Predictions of a model fitted to DFT for possibly hypothetical materials (not calculations).

We ran ML-r2SCAN meta-GGA on VNi2Rh in Amm2 and found that its states at the Fermi level is 0.536 per eV per atom. We ran ML-r2SCAN+rVV10 on K2MnS6Zr2 in C2/m, #12 and found that its distance to the next valence band of its spin is 0.008 eV. When O12Te3ZnZr in R3c, #161 is calculated with ML-r2SCAN shifted to the HSE06 gap, the refractive index at 589 nm (along c) is 1.90. When C3Ca4S3Ta2 in R-3m, #166 is calculated with ML-r2SCAN meta-GGA, the volume is 17.1 Å³ per atom. We ran ML-r2SCAN meta-GGA on Sr2Pd2Ga in Immm and found that its cohesive energy is 3.60 eV/atom. We ran ML-r2SCAN + spin-orbit coupling on RuTe8Cl2 in C2/c and found that its conduction spin splitting is 0.0 meV. When Fe5Ga3MnTiW2 in I-4m2, #119 is calculated with ML-r2SCAN meta-GGA, the density is 10.4 g/cm³. We ran ML-r2SCAN+U on K2CoH4 in Pnma and found that its minimum lattice thermal conductivity is 0.759 W/(m K). We ran ML-HSE06 + spin-orbit coupling on the interface of ZnSTe (43.75% Te) with SiGe (50% Ge), pseudomorphic on InP(001) and found that its estimated second layer's gap is 0.466 eV. When Ba3CaO8Tc2 in P4mm, #99 is calculated with ML-r2SCAN+U, the vibrational free energy (100 K) is 50.6 meV/atom. We ran ML-r2SCAN meta-GGA on Ag7In2La3 in R-3m, #166 and found that its resistivity times mean free path is 19.1 ×10⁻¹⁶ Ω m². We ran ML-r2SCAN meta-GGA on Cu2O3Ti in C2/m, #12 and found that its isochoric specific heat at 298 K is 0.533 J/(g K).